crystal	space group	case	functional	frequency at 90% cumulative lattice thermal conductivity [cm^-1]
Ni$_{2}$Te$_{6}$PdO$_{18}$	P6$_{3}$/mmc, no. 194	at 300 K	ML-r2SCAN+U	136
ZnSrCu2O4	Amm2	at 300 K	ML-r2SCAN meta-GGA	226
Y4GeTe7	Pmn21	at 300 K	ML-r2SCAN+rVV10	117
La$_{3}$Mn$_{4}$GaAg$_{4}$Te$_{12}$	P1, no. 1	at 300 K	ML-r2SCAN+rVV10	64
La$_{12}$ScCuO$_{18}$	R$\bar{3}$c, no. 167	at 300 K	ML-r2SCAN meta-GGA	151
AcTeS	P3m1, no. 156	at 300 K	ML-r2SCAN+rVV10	86
stannite Ag$_{2}$CoSnS$_{4}$	-	at 300 K	ML-r2SCAN meta-GGA	119
AgZnMnYSe4	I-4	at 300 K	ML-r2SCAN+rVV10	92
EuTaO4	I41/a	at 300 K	ML-r2SCAN meta-GGA	262
HgMoO$_{4}$	C2/m, no. 12	at 300 K	ML-r2SCAN+U	281
EuVO4	I41/a	at 300 K	ML-r2SCAN meta-GGA	201
NiAl$_{2}$TeSe$_{3}$	P1, no. 1	at 300 K	ML-r2SCAN+rVV10	79